Machine-learning estimates, not calculations

Cu3Sn(100) (Pmmn) on a MgPdF6(01-12) (R-3) substrate by estimated r2SCAN+rVV10 (remark: this method failed a lab check: work of separation) → W_sep 2.08 J m⁻²
HfSi2(021) (Cmcm) on a LaMg3(110) (Fm-3m) substrate by estimated r2SCAN+rVV10 → W_sep 2.53 J m⁻²
IrF3(10-14) (R-3c) on a Rb2PtCl6(110) (Fm-3m) substrate by estimated r2SCAN+rVV10 → W_sep 1.01 J m⁻²
GaN(11-20) (P63mc) on a ZnSe(110) (F-43m) substrate by estimated r2SCAN+rVV10 → W_sep 0.79 J m⁻²
Pd(111) on MgWO4(−111) (wolframite structure) by estimated r2SCAN+rVV10 (remark: this method failed a lab check: a work of adhesion's change between two substrates) → W_sep 0.96 J m⁻²
Im-3m K(100) on Cmcm ZrGe2(001) by estimated r2SCAN+rVV10 → W_sep 0.83 J m⁻²
Fe3Al(111) (Fm-3m) on a Ni3Se2(10-11) (R32) substrate by estimated r2SCAN+rVV10 → W_sep 2.21 J m⁻²
P63/mmc Tb(0001) on P-3m1 SrMg2N2(10-11) by estimated r2SCAN+rVV10 (remark: this method failed a lab check: work of separation) → W_sep 1.64 J m⁻²
Zn(0001) (P63/mmc) on a ZnCN2(110) (I-42d) substrate by estimated r2SCAN+rVV10 (remark: this method failed a lab check: work of separation) → W_sep 0.44 J m⁻²
PtGe2(110) (Pnnm) on a Ta2Si(112) (I4/mcm) substrate by estimated r2SCAN+rVV10 → W_sep 3.36 J m⁻²
Pm-3m LaPb3(111) on R-3m Pt3Te4(0001) by estimated r2SCAN+rVV10 → W_sep 0.92 J m⁻²
Au(111) (Fm-3m) on a Bi2Al4O9(010) (Pbam) substrate by estimated r2SCAN+rVV10 (remark: this method failed a lab check: work of separation) → W_sep 0.38 J m⁻²